Calculated results with some random noise added

We ran approximate HSE06 on a substitutional Si impurity at the Hf site paired with a substitutional N impurity at the O site in ferroelectric orthorhombic HfO2 and found that its Eb (neutral pair from neutral constituents, positive means attraction) is 1.21 eV.